- C6H6N4O2 (space group P21/c): ML-r2SCAN+rVV10 (remark: without LO-TO splitting) maximum zone-center phonon frequency (no LO-TO splitting) 3430 cm⁻¹
- Si0.9375Ge0.0625/Si0.65625Ge0.34375 on Si0.75Ge0.25(001): ML-HSE06 + spin-orbit coupling (remark: this method failed a lab check) conduction band offset (Si0.65625Ge0.34375 relative to Si0.9375Ge0.0625) 0.22 eV